Rough figures, taken from calculations and perturbed at random.

Approximate r2SCAN meta-GGA Gibbs free energy of grain boundary segregation for P in Ru at 600 K: -1.43 eV.
Going by approximate HSE06 + SOC, the electron SBH shift for the a-Ti0.50Si0.50/Si contact with Si-site B in the film (wide sample #4, site #1, neighbors 2 × Ti, 4 × Si) should be about -0.03 eV.
Q: What is the approximate HSE06 hybrid DFT binding energy of the complex (neutral defects, energy released on pairing) for the In(Zn)-F(O) complex in zinc oxide? A: about -0.45 eV.
Entry for SbI3 on PbFI (remark: this method failed a lab check: barrier for holes): approximate r2SCAN+rVV10 with HSE06 band edges VBO (PbFI relative to SbI3) = 0.0 eV.
When Si on In's site next to a vacancy of Ga in CuAu-I ordered InGaAs2 (P-4m2, an ordered alloy) (remark: Si_In–v_Ga can rearrange into a lower defect) is treated with approximate r2SCAN meta-GGA, the (−1/−2) double acceptor level above the valence band is about 0.6 eV.
Entry for the CuMnAs(001) (P4/nmm)/Nb3Te(100) (Pm-3n) interface: approximate r2SCAN+rVV10 work of separation (WoS) = 3.47 J/m2.
